Machine-learning estimates, not calculations

{"formula": "trigonal MgI2 (0001) deposited on hexagonal Na3As (0001)", "xc": "ML-estimated r²SCAN+rVV10", "interfacial work of separation [J m-2]": 0.19}